These calculated values have been blurred a little, so none is exact

{"formula": "zinc blende ZnTe", "sg": "F-43m, cubic", "case": "Sn_{i} diffusion, charge state 0", "xc": "approximate HSE06", "migration barrier in all three dimensions [eV]": 0.2}
{"formula": "zinc blende ZnSe", "sg": "F-43m, cubic", "case": "Ti_{i} diffusion, charge state +2, unpaired electrons: 2", "xc": "approximate r²SCAN", "remark": "The search reached its limit of time before it had tried every likely hop, so a lower path is likelier than usual", "migration barrier in all three dimensions [eV]": 1.05}
{"formula": "zircon-type HfSiO4", "sg": "I4_1/amd, tetragonal", "case": "Ga_{i} diffusion, charge state +1", "xc": "approximate HSE06", "E_mig along [0 0 1] [eV]": 0.2}
{"formula": "rhombohedral LaAlO3", "sg": "R-3c, rhombohedral", "case": "Ag_{i} diffusion, charge state +2, unpaired electrons: 1", "xc": "approximate HSE06", "migration barrier in all three dimensions [eV]": 1.79}
{"formula": "3C-SiC", "sg": "F-43m, cubic", "case": "V_{Si}-mediated Se_{Si} diffusion, charge state +1, unpaired electrons: 1", "xc": "approximate HSE06", "migration barrier in all three dimensions [eV]": 6.27}
{"formula": "diamond-cubic C", "sg": "Fd-3m, cubic", "case": "Cu_{i} diffusion, charge state +1", "xc": "approximate r²SCAN", "remark": "The lowest form's or the saddle's largest moves, in the smaller cell and then in HSE06, add up to over 0.8 Å, so HSE06's value is less sure", "migration barrier in all three dimensions [eV]": 0.74}
{"formula": "monoclinic HfO2", "sg": "P2_1/c, monoclinic", "case": "Ru_{i} diffusion, charge state +1, unpaired electrons: 1", "xc": "approximate r²SCAN", "migration energy barrier Em parallel to the (1 0 0) plane [eV]": 3.55}
{"formula": "zinc blende ZnS", "sg": "F-43m, cubic", "case": "Mo_{i} diffusion, charge state +3, unpaired electrons: 3", "xc": "approximate r²SCAN", "migration barrier in all three dimensions [eV]": 0.87}
{"formula": "wurtzite ZnO", "sg": "P6_3mc, hexagonal", "case": "P_{i} diffusion, charge state +5", "xc": "approximate r²SCAN", "remark": "r2SCAN's barrier changed by +0.45 eV from the smaller supercell to the larger, so it may not be converged in the cell's size; In r2SCAN another form that isn't compact lies up to 0.2 eV below the one that the barrier counts from", "migration barrier in all three dimensions [eV]": 2.51}
{"formula": "bulk 2H-WS2", "sg": "P6_3/mmc, hexagonal", "case": "C_{i} diffusion, charge state 0", "xc": "approximate r²SCAN", "migration energy barrier Em parallel to the (0 0 1) plane [eV]": 2.64}
{"formula": "orthorhombic Si2N2O", "sg": "Cmc2_1, orthorhombic", "case": "Mo_{i} diffusion, charge state +2, unpaired electrons: 4", "xc": "approximate HSE06", "E_mig along [0 0 1] [eV]": 0.26}
{"formula": "TiO2", "sg": "P42/mnm", "case": "Ta migration by the interstitial mechanism, rutile, charge +5", "xc": "approximate HSE06", "remark": "r2SCAN's barrier changed by -0.34 eV from the smaller supercell to the larger, so it may not be converged in the cell's size; In r2SCAN another form that isn't compact lies up to 0.2 eV below the one that the barrier counts from", "migration energy barrier Em parallel to the (0 0 1) plane [eV]": 1.3}
{"formula": "orthorhombic YF3", "sg": "Pnma, orthorhombic", "case": "Cr_{i} diffusion, charge state 0, unpaired electrons: 4", "xc": "approximate HSE06", "E_mig along [0 1 0] [eV]": 0.39}
{"formula": "hexagonal La2O3", "sg": "P-3m1, trigonal", "case": "V_{La}-mediated Zn_{La} diffusion, charge state -4", "xc": "approximate HSE06", "remark": "The guest and the vacancy have formal charges of one sign, so they may repel, and be kept together only by the definition", "migration energy barrier Em parallel to the (0 0 1) plane [eV]": 1.02}
{"formula": "zinc blende CdTe", "sg": "F-43m, cubic", "case": "Cu_{i} diffusion, charge state +1", "xc": "approximate r²SCAN", "migration barrier in all three dimensions [eV]": 0.59}
{"formula": "wurtzite GaN", "sg": "P6_3mc, hexagonal", "case": "Mg_{i} diffusion, charge state +2", "xc": "approximate HSE06", "migration barrier in all three dimensions [eV]": 2.58}
{"formula": "β-Ga2O3", "sg": "C2/m, monoclinic", "case": "Br_{i} diffusion, charge state -1", "xc": "approximate HSE06", "remark": "In r2SCAN a form with the displaced host atom further from the guest, or the host further rearranged, lies up to 0.2 eV below the lowest compact form", "E_mig along [0 1 0] [eV]": 0.42}
{"formula": "fcc Rh", "sg": "Fm-3m, cubic", "case": "V_{Rh}-mediated Zn_{Rh} diffusion", "xc": "approximate r²SCAN", "migration barrier in all three dimensions [eV]": 1.63}
{"formula": "zinc blende GaSb", "sg": "F-43m, cubic", "case": "In_{i} diffusion, charge state +1", "xc": "approximate r²SCAN", "migration barrier in all three dimensions [eV]": 0.7}